## Ta(110) on ZnAl2O4(001) (spinel structure)
ML-r²SCAN+rVV10 with HSE06 band edges results
E_c − E_F at the interface: 1.91 eV

## ScNi2Ga contact to InGaAs2 (001)
ML-r²SCAN with HSE06 band edges results
remark: this method failed a lab check
E_c − E_F at the interface: -0.34 eV

## Cu3P11 (Cm), copper vacancy diffusion, ion charge: 2, path: the easiest
ML-HSE06 on a learned potential's paths results
migration barrier: 1.15 eV

## Li7V6CrAsO18 (C2/c)
ML-DFT-HSE06 results
estimated band gap E_g: 2.21 eV

## a-Ga-Si-O-N (cation ratio Ga:Si = 69:31, N/(N+O) = 0.16)
ML-r²SCAN+rVV10 results
remark: a learned potential made the glass
density ρ: 4.24 g/cm^3

## CaTi2O5 (Cmc2_1)
ML-DFT-HSE06 results
estimated band gap E_g: 4.13 eV

## KLuCdTe3 (Cmcm)
ML-DFT-r2SCAN results
electronic part of the relative permittivity at the r²SCAN level: 6.39

## a-Ge–Sb–Te (10 at.% Ge, 27 at.% Sb and 63 at.% Te)
ML-r²SCAN+rVV10 results
remark: a learned potential made the glass
density ρ: 5.77 g/cm^3

## ScAu2Zn2 (P4/nmm)
ML-DFT-r2SCAN results
ω_p: 5.29 eV

## β-Al0.5In0.25Ga1.25O3/β-Al1.5In0.25Ga0.25O3, strained to β-Al0.75Ga1.25O3 (001)
an ML model of a dielectric-dependent hybrid + spin-orbit coupling results
remark: this method failed a lab check
conduction-band edge of β-Al1.5In0.25Ga0.25O3 above that of β-Al0.5In0.25Ga1.25O3: 0.71 eV

## In0.1875Ga0.8125As0.4375Sb0.5625/Al0.5625Ga0.4375As0.125Sb0.875, strained to InAs (001)
ML-HSE06 + spin-orbit coupling results
remark: this method failed a lab check
valence-band edge of In0.1875Ga0.8125As0.4375Sb0.5625 above that of Al0.5625Ga0.4375As0.125Sb0.875: 0.16 eV

## amorphous SiO2/HfO2 with a mixed-oxide dipole layer (75% Sn, 25% Zr)
ML-DFT-r2SCAN results
remark: a learned potential made the glass; this method failed a lab check; the HfO2 is largely crystalline
ΔV_th: -0.057 V

## LiBe4P3 (I4mm), (107) facet
ML-DFT-r2SCAN results
E_surf: 0.57 J/m2

## Tl4UI7 (C2/m)
ML-r²SCAN+U results
hole effective mass: 9.7 m_0

## AsTe2S6 (P42/mnm)
ML-DFT-r2SCAN results
enthalpy of formation: 0.12 eV/atom

## PbAc6S8 (R-3), (10-11) facet
an ML model of the study of adsorption in HSE06+D4 (starting from r²SCAN+rVV10's structures) results
energy of adsorption of sulfur from D4-corrected HSE06: -1.67 eV

## Al0.625Ga0.375As0.8125P0.1875/In0.4375Al0.125Ga0.4375P, strained to GaAs (001)
ML-HSE06 + spin-orbit coupling results
remark: this method failed a lab check
valence-band edge of Al0.625Ga0.375As0.8125P0.1875 above that of In0.4375Al0.125Ga0.4375P: 0.14 eV

## Mn7Mo6O24 (P-1)
ML-r²SCAN+U results
hole effective mass: 11.6 m_0

## In2CoAs (Cmcm), (311) facet
ML-DFT-r2SCAN results
E_surf: 0.60 J/m2

## EuCuTeO6 (P-31c)
ML-DFT-r2SCAN results
directionally averaged lattice thermal conductivity κ_l at 300 K for a monoisotopic composition (Peierls–Boltzmann equation, r2SCAN): 9.2 W/m-K

## RuGe (P6/mmm), (10-10) surface
ML-DFT-r2SCAN results
work function: 4.61 eV

## Mg3SeS2 (Cc), chromium replacing magnesium, at the chemical potential limit most favorable to the defect
ML-r²SCAN with HSE06 band edges results
remark: further charges may be stable
defect formation energy E^f for a mid-gap Fermi level: 0.96 eV

## Sr2Al2Bi3 (C2/m)
ML-r²SCAN+rVV10 results
compression modulus: 36.0 GPa

## Fe2Cu2SeSF2 (P4mm)
ML-DFT-HSE06 results
high-frequency relative permittivity: 6.39

## TaInNi3BiO10 (P-1)
ML-DFT-HSE06 results
estimated band gap E_g: 1.33 eV

## Na4Np3NbN8 (R-3m)
ML-DFT-r2SCAN results
ω_p: 0.83 eV

## AgCr2F7 (Pnma)
ML-DFT-r2SCAN results
hole effective mass: 14.4 m_0

## BaZrSnO5 (C2/c), (110) facet, from the bulk band edges
ML-DFT-r2SCAN results
ionization potential: 6.53 eV

## Li12La2PdO8 (R-3m), (0001) facet
ML-DFT-r2SCAN results
E_surf: 0.49 J/m2

## P63/mmc Nb4AlC3(0001) on Pnnm CaCl2(010)
ML-r²SCAN+rVV10 results
remark: this method failed a lab check
separation work: 0.86 J/m2

## Ba2ScInTe5 (Pnma)
ML-r²SCAN+rVV10 results
electron effective mass: 0.59 m_0

## Ti3B (I-4), (110) facet
ML-DFT-r2SCAN results
oxygen adsorption energy calculated with the r²SCAN functional: -3.44 eV